Rough figures, taken from calculations and perturbed at random

Calculations on Hf on the Si sublattice with the C_O substitutional defect as its nearest neighbour in α-quartz SiO2 with approximate HSE06 (remark: C_O–Hf_Si(+3) has rearranged away from the named sites; C_O–Hf_Si(+3) may not be converged; the host may rearrange around C_O–Hf_Si(+3)) yield an energy released by the reaction C_O(+2) + Hf_Si(0) + h⁺ → C_O–Hf_Si(+3) of 2.14 eV. Calculations on As on Si's site next to interstitial C in 4H-SiC (P63mc) with approximate HSE06 yield an energy gain upon As_Si(+1) + C_i(+1) → As_Si–C_i(+2) of -0.58 eV. Calculations on a nearest-neighbor pair of a V_C vacancy and a S_C substitution in diamond (C) with approximate HSE06 yield a neutral binding energy of 10.77 eV. With approximate HSE06, we obtain for Si substituting for Zr directly beside C at a site normally held by O in monoclinic ZrO2 (P21/c) a neutral-state association energy of 1.96 eV. Calculations on the Ga_Al-H_i pair in sapphire (Al2O3) with approximate HSE06 yield a binding energy of the complex formed via Ga_Al(0) + H_i(+1) → Ga_Al–H_i(+1) of -0.02 eV. Calculations on C on the N sublattice with an extra H atom between lattice sites as its nearest neighbour in β-Si3N4 with approximate HSE06 yield a binding energy in the neutral charge state of 3.63 eV. With approximate HSE06, we obtain for a vacancy left by a missing O atom and a vacant Zr site on neighbouring sites in zircon, ZrSiO4 (remark: the host may rearrange around v_O–v_Zr(+2); v_O–v_Zr(+2) may not be converged; the host may rearrange around v_Zr(0)) a fixed-charge binding energy for v_O(+2) + v_Zr(0) → v_O–v_Zr(+2) of 2.03 eV. With approximate HSE06, we obtain for the nearest-neighbour configuration of an empty Se lattice site and substitutional Ta on the W site in bulk 2H-WSe2 a binding energy with the Fermi level at the valence band's top of 0.26 eV. With approximate HSE06, we obtain for Al on Ga's site next to C on Ga's site in wurtzite GaN a binding energy evaluated at mid-gap of 0.13 eV. Calculations on a H_i interstitial beside the O vacancy in alpha-quartz GeO2 with approximate HSE06 yield a charge-neutral pair binding energy of -0.17 eV. With approximate HSE06, we obtain for the nearest-neighbour configuration of a vacant Mg site and the F-on-O substitution in rock-salt MgO a fixed-charge binding energy (q = +1) of 1.12 eV. With approximate HSE06, we obtain for a vacancy of Ga next to interstitial H in zinc-blende GaP (remark: v_Ga can rearrange into a lower defect) a binding energy (positive if they attract) (Fermi level at the conduction band's bottom) of 0.61 eV. Calculations on Ti in place of one Hf atom next to an Y_Zr substitution in HfZrO4 (Pc) (an ordered alloy) with approximate HSE06 yield a binding energy (positive if they attract) (between neutral defects) of 0.29 eV. With approximate HSE06, we obtain for Ga on Si's site next to Se on Si's site in silicon a charge-conserving binding energy for Ga_Si(-1) + Se_Si(+2) → Ga_Si–Se_Si(+1) of 1.7 eV. With approximate HSE06, we obtain for a single Ca atom replacing Ga as a nearest neighbour of one Mg atom in place of a host Ga atom in beta-Ga2O3 (C2/m) a binding energy for E_F pinned at mid-gap of -0.27 eV. With approximate HSE06, we obtain for substitutional O on the S site next to one Cl atom in place of a host S atom in 2H-WS2 (P63/mmc) a neutral-state association energy of 0.24 eV.